face-centered cubic gold, dilute Sn solute by ML-r2SCAN => E_sol relative to the pure solute element 0.1 eV
NaTlTe (space group Pnma, No. 62) by ML-r²SCAN and r²SCAN+rVV10 => static dielectric constant κ 24
β-Al1.25In0.25Ga0.5O3/β-Al1.25Ga0.75O3 heterojunction, pseudomorphic on β-Ga2O3(001) by an ML model of a dielectric-dependent hybrid with spin–orbit coupling (remark: this method failed a lab check) => conduction band offset Ec(β-Al1.25Ga0.75O3) − Ec(β-Al1.25In0.25Ga0.5O3) 0.4 eV
CeC2O4 (space group P4_2/mbc, No. 135), T/K = 300 by ML-r2SCAN => isotope-pure lattice thermal conductivity (LTC) 4 W/(m·K)
30.7B2O3-60.1SiO2-9.2ZrO2 glass (mol%) by ML-r²SCAN+rVV10 (remark: a learned potential made the glass) => ρ 2.3 g/cm^3
thortveitite-type indium disilicate, In and Si on each other's sites, charge: 0 by ML-r2SCAN => E_f (close antisite pair) 4.4 eV
K0.5Ag0.5NbO3/KNbO3 heterojunction, pseudomorphic on Ba0.5Pb0.5TiO3(001) by an ML model of a dielectric-dependent hybrid with spin–orbit coupling (remark: this method failed a lab check) => conduction band offset Ec(KNbO3) − Ec(K0.5Ag0.5NbO3) -0.1 eV
CdBaOSe (space group P-42_1m, No. 113), (101) face by ML-r²SCAN+rVV10 => surface energy per unit area 0.7 J m⁻²
AlLiCs2As2 (space group Ibam, No. 72), (010) face by ML-r2SCAN => ionization energy 1.4 eV
platinum(II) sulfide (PtS) (space group P4_2/m, No. 84), H_i center by an ML model of the study of a defect (r²SCAN, against HSE06's band edges) (remark: further charges may be stable) => energy of formation of the defect with the Fermi energy at the gap centre, in the growth limit that favours it 0.7 eV
Pt4Ho (space group Imma, No. 74), (013) face by ML-r2SCAN => surface energy per unit area 1.7 J m⁻²
64ZrO2-36SrO glass (mol%) by ML-r²SCAN+rVV10 (remark: a learned potential made the glass) => energy of formation ΔEf -3.5 eV per atom
amorphous Al2O3 with a Tl3Zr metal gate by ML-r2SCAN (remark: a learned potential made the glass) => unrelaxed work of separation 0.5 J m⁻²
magnesium silicon arsenide (MgSiAs2) (space group I-42d, No. 122), Si_As center, in the growth limit that most favours this defect by ML-r²SCAN with HSE06 band edges (remark: further charges may be stable) => midgap formation energy 1.6 eV
CeHf3Sn4O16 (space group I-4m2) by ML-r2SCAN => ion-clamped dielectric constant 4.8
65.4TiO2-28.2Ta2O5-6.4SiO2 glass (mol%) by ML-r²SCAN with HSE06's shift (remark: a learned potential made the glass; this method failed a lab check) => predicted Tauc band gap 4.2 eV